Estimates, from a fitted model

For each compound: ML-estimated bandgap [eV]; ML-estimated volume per atom [Å³]
GdC6N9 = 4.54 14.37
Tm(GaS2)3 = 2.85 21.6
Cu2ZnGe0.59Si0.41S4 = 2.36 18.52
Pd0.99Pt0.01S2 = 0.68 18.97
Li0.94Ag0.06IO3 = 3.60 13.76
MnHg4Te5 [F-43m] = 0.38 32.4
Sr2SmAlTe5 = 1.49 33.2
PbTa2Si2O11 = 3.58 13.35